1. Cs8Y7LuFe32As32 [P3m1]: ML-r2SCAN meta-GGA phonon free energy F_ph(600 K) -171 meV/atom
2. LaCuGeO5 [P-1], 300 K: ML-r2SCAN+U κ_L at 100 nm grain size 3.98 W/mK
3. ZrMn4Ga8 [I4/mmm]: ML-r2SCAN meta-GGA cohesive energy 3.42 eV atom⁻¹
4. NaLiBaSnS4 [I-4]: ML-r2SCAN meta-GGA in-plane (ab) hole effective mass 1.29 m_0
5. MgRhF5 [C2/c]: ML-r2SCAN+rVV10 shifted to the HSE06 gap birefringence Δn at 589 nm 0.137
6. KPaCo5IrS11 [R3m]: ML-r2SCAN meta-GGA luminous transmittance of a 10 nm thick film 37.3 %
7. SrAu4Si [Cmmm]: ML-r2SCAN meta-GGA 44 component of the elastic stiffness tensor in Voigt notation 25.6 GPa
8. Rb3Ag3Sb2 [R-3m]: ML-r2SCAN+rVV10 shifted to the HSE06 gap photon energy hν at the 10 per micron onset of direct absorption 2.30 eV